ML-r²SCAN predicts that AgYPbS3 [Cmcm, #63] has an estimated energy band gap of 2.0 eV.

ML-r²SCAN gives BaSBr [P2_1/c, #14] an estimated energy band gap of 2.7 eV.

ML-r²SCAN predicts that AuGa2Nb2TaCa6 [P1, #1] has an estimated energy band gap of 0.0 eV.

ML-r2SCAN+rVV10 predicts that Ag2LiRb6Br9 [P3m1, #156] has an estimated energy band gap of 2.9 eV.

ML-r2SCAN+rVV10 gives InTh8Sr7Se4 [P6/mmm, #191] an estimated energy band gap of 0.0 eV.

ML-r²SCAN predicts that Y2ZrO5 [Cmcm] has an estimated energy band gap of 4.8 eV.

ML-r²SCAN gives Cs3FrGe32N44 [P1, #1] an estimated energy band gap of 2.4 eV.

ML-r²SCAN predicts that Cu10Ba2H [Cmm2, #35] has an estimated energy band gap of 0.0 eV.

ML-r2SCAN+rVV10 gives ScHo3Li4Te8 [P-3m1, #164] (remark: 4f levels left out) an estimated energy band gap of 1.1 eV.

ML-r²SCAN gives CsSi3BP4 [P1] an estimated energy band gap of 1.7 eV.

ML-r²SCAN predicts that Pd2Ir3Co3Al8 [Pmc2_1, #26] has an estimated energy band gap of 0.0 eV.

ML-GGA-PBEsol predicts that La4Si2Rh3Au [P4/nmm, #129] has an estimated energy band gap of 0.0 eV.